Estimated by a model fitted to DFT

Within ML-r2SCAN+rVV10, a film of TiAlN2(001) [rock salt (100)] on Bi(01-12) is found to have an ideal work of separation of 1.21 J/m².
a film of Ti2AlC(0001) on NiAs(10-11) was studied in ML-r2SCAN+rVV10, where its ideal work of separation equals 4.48 J/m².
Within ML-r2SCAN+rVV10, the Au(111)/CaWO4(001) interface (remark: this method failed a lab check: a work of adhesion's change between two substrates) is found to have an ideal work of separation of 0.43 J/m².
Within ML-r2SCAN+rVV10, a film of CuAl(001) on AgLaOS(102) (remark: this method failed a lab check: work of separation) is found to have an ideal work of separation of 1.79 J/m².
a film of Au(100) on VRh3(100) was studied in ML-r2SCAN+rVV10, where its ideal work of separation equals 3.94 J/m².
Within ML-r2SCAN+rVV10, Fm-3m Al(111) on P4/nmm CuMnAs(100) is found to have an ideal work of separation of 2.09 J/m².
a film of PdTe(10-10) on Nb(110) was studied in ML-r2SCAN+rVV10, where its ideal work of separation equals 3.05 J/m².
a film of ZrIr3(100) on SnO2(100) was studied in ML-r2SCAN+rVV10 (remark: this method failed a lab check: work of separation), where its ideal work of separation equals 3.01 J/m².
Within ML-r2SCAN+rVV10, P6/mmm YCu5(10-10) on I4/mmm ZrAl3(001) is found to have an ideal work of separation of 3 J/m².
a film of TiSi2(021) [Cmcm] on ScS(100) was studied in ML-r2SCAN+rVV10, where its ideal work of separation equals 1.44 J/m².
a film of CaIn2P2(0001) on BaSiF6(11-20) was studied in ML-r2SCAN+rVV10, where its ideal work of separation equals 0.45 J/m².
Within ML-r2SCAN+rVV10, I4/mmm SrGa4(112) on Pm-3m ZrRh3(100) is found to have an ideal work of separation of 3.77 J/m².
a film of ErMg(110) on Hf2Ge(112) was studied in ML-r2SCAN+rVV10, where its ideal work of separation equals 2.74 J/m².
Within ML-r2SCAN+rVV10, F-43m ZnTe(111)B on Pnma BiF3(100) is found to have an ideal work of separation of 0.78 J/m².
Within ML-r2SCAN+rVV10, I4122 CdAs2(100) on I4/mmm Ca4As2O(101) is found to have an ideal work of separation of 1.38 J/m².
Within ML-r2SCAN+rVV10, a film of W5Si3(100) on RbBr(100) (remark: this method failed a lab check: work of separation) is found to have an ideal work of separation of 0.62 J/m².